Calculated results with some random noise added

cubic boron monoarsenide (F-43m, no. 216), Si_B–C_As pair by approximate HSE06 => binding energy (positive if they attract) (C_As(-1) + Si_B(+1) → C_As–Si_B(0)) 1.7 eV
c-elemental silicon, N_Si–In_Si pair by approximate HSE06 => binding energy (positive if they attract) (between neutral defects) 2.23 eV
α-quartz silicon(IV) oxide (P3_221, no. 154), Na_i–C_O pair by approximate HSE06 => binding energy (positive if they attract) (C_O(-1) + Na_i(+1) → C_O–Na_i(0)) 1.91 eV
wurtzite zinc monoxide, Va_Zn–S_O pair by approximate HSE06 (remark: S_O–v_Zn can rearrange into a lower defect) => binding energy (positive if they attract) (Fermi level at mid-gap) 1.63 eV
rutile TiO2 (P42/mnm), Mg on Ti's site next to Nb on Ti's site by approximate HSE06 (remark: sensitive to the host's soft mode) => binding energy (positive if they attract) (Mg_Ti(-2) + Nb_Ti(+1) → Mg_Ti–Nb_Ti(-1)) 0.25 eV
bixbyite diindium trioxide (Ia-3, no. 206), Ti_In–Sn_In pair by approximate HSE06 => binding energy (positive if they attract) (Fermi level at the conduction band's bottom) -0.32 eV
orthorhombic hafnium(IV) oxide (HfO2) (Pca2_1, no. 29), Va_O–Y_Hf pair by approximate HSE06 => binding energy (positive if they attract) (Y_Hf(-1) + v_O(0) → Y_Hf–v_O(-1)) -0.26 eV
wurtzite gallium mononitride, Cd_Ga–C_Ga pair by approximate HSE06 => binding energy (positive if they attract) (between neutral defects) 3.37 eV
hafnon (hafnium(IV) silicate), H_i–Va_Si pair by approximate HSE06 (remark: v_Si(-4) may not be converged; v_Si can rearrange into a lower defect) => binding energy (positive if they attract) (Fermi level at the conduction band's bottom) -0.86 eV
β-gallium sesquioxide (C2/m, no. 12), Zr_Ga–Fe_Ga pair by approximate HSE06 => binding energy (positive if they attract) (Fermi level at the conduction band's bottom) 0.75 eV
α-aluminum(III) oxide, Va_Al–La_Al pair by approximate HSE06 (remark: La_Al–v_Al(0) can rearrange into a lower defect; the host may rearrange around La_Al–v_Al(0); La_Al–v_Al can rearrange into a lower defect; v_Al can rearrange into a lower defect) => binding energy (positive if they attract) (La_Al(0) + v_Al(0) → La_Al–v_Al(0)) 2.65 eV
Si2N2O (Cmc21), F on O's site next to a vacancy of N by approximate HSE06 (remark: F_O–v_N can rearrange into a lower defect; v_N can rearrange into a lower defect) => binding energy (positive if they attract) (F_O(+1) + v_N(+1) → F_O–v_N(+2)) -0.53 eV
monoclinic zirconium(IV) oxide (P2_1/c, no. 14), H_i–Va_O pair by approximate HSE06 (remark: the atom fills the vacancy) => binding energy (positive if they attract) (between neutral defects) 2.67 eV
zinc-blende ZnS (F-43m, no. 216), Va_Zn–Va_Zn pair by approximate HSE06 (remark: v_Zn–v_Zn(-4) is lower with its parts further apart; v_Zn–v_Zn(-4) may not be converged; v_Zn–v_Zn can rearrange into a lower defect) => binding energy (positive if they attract) (v_Zn(-2) + v_Zn(-2) → v_Zn–v_Zn(-4)) -1.87 eV
cubic boron nitride (BN) (F-43m, no. 216), Va_N–Be_B pair by approximate HSE06 (remark: Be_B–v_N(-2) has rearranged away from the named sites; v_N can rearrange into a lower defect) => binding energy (positive if they attract) (Be_B(-1) + v_N(-1) → Be_B–v_N(-2)) -0.01 eV
C (Fd-3m), Be on C's site next to interstitial H by approximate HSE06 => binding energy (positive if they attract) (Be_C(-1) + H_i(+1) → Be_C–H_i(0)) 3.82 eV